Estimates, from a fitted model

For each compound: ML-estimated Young's modulus [GPa]; ML-estimated thermal conductivity [W m⁻¹ K⁻¹]; ML-estimated formation enthalpy per atom [eV/atom]
EuCo₁.₉Ni₀.₁Sb₂, 93 8.2 -0.53
Sm₂Hf₂O₇, 235 1.96 -3.84
Cr₅Cd₂Ge, 146 3.64 0.02
Sm10Te14O, 68 0.85 -1.77
Gd₂Er₂Sc₂Ge₆O₂₁, 146 2.85 -2.90
Al0.95Pd0.05, 109 81 -0.15
Ta2PbC, 179 24.6 -0.35
Sc5Si2S2, 147 5.7 -1.44
Ag2S0.9Se0.1, 28.1 0.272 -0.12
Ni0.64BCo1.36, 300 19.0 -0.30
Ca₀.₄₂Ni₄Sb₄.₅₆Si₇.₄₄, 136 17.4 -0.23
V₀.₉W₀.₁N₁.₀₃ (Fm3̄m), 399 16.8 -1.08
VTc₃Cl₁₁, 20.4 1.26 -1.00
HfNbTaMnZrC₅, 407 14.1 -0.76
TiZnCu₂Sb₂, 114 6.3 -0.30
Ti₀.₈V₀.₂, 91 14.0 0.00
NiMo (Im3̄m), 278 38.4 -0.05
Ge₂BS, 87 24.0 -0.28
Gd₂Cr₂C₃, 175 7.6 -0.40
Cr₂CoC, 290 9.7 -0.10
Sc₀.₈Yb₁.₂Si₂O₇, 198 4.39 -3.51
NiI, 36.0 13.2 -0.23
Ag₂Te₀.₉₃O₀.₀₇, 35.7 0.274 -0.12
Zr₃GeC₂, 282 27.0 -1.02